Surrogate-model predictions

At the estimated r2SCAN+rVV10 level, a fcc Cu(110)/orthorhombic ZnGeN2(010) junction (remark: this method failed a lab check: work of separation) shows a work of separation of 2.1 J/m².

According to estimated r2SCAN+rVV10, a TaN(10-10) [P-6m2]/cubic ZnS(100) junction (remark: this method failed a lab check: work of separation) has a work of separation of 0.6 J/m².

At the estimated r2SCAN+rVV10 level, a L12 NbIr3(100)/rhombohedral NaYS2(10-14) junction (remark: this method failed a lab check: work of separation) shows a work of separation of 2.1 J/m².

According to estimated r2SCAN+rVV10, a film of Be(0001) on LiAlO2(100) (remark: this method failed a lab check: a work of adhesion's change between two substrates) has a work of separation of 0.4 J/m².

At the estimated r2SCAN+rVV10 level, a rhombohedral InBO3(10-11)/monoclinic TiS3(001) junction shows a work of separation of 0.3 J/m².

According to estimated r2SCAN+rVV10, Pm-3m TiIr3(111) on Im-3m Fe(111) has a work of separation of 4.2 J/m².

According to estimated r2SCAN+rVV10, an orthorhombic YGe(001)/tetragonal Pb2ZrTiO6(110) [perovskite (100)] junction (remark: this method failed a lab check: work of separation) has a work of separation of 1.9 J/m².

At the estimated r2SCAN+rVV10 level, Fm-3m Ar(111) on P-1 CaGe2O5(100) shows a work of separation of 0.2 J/m².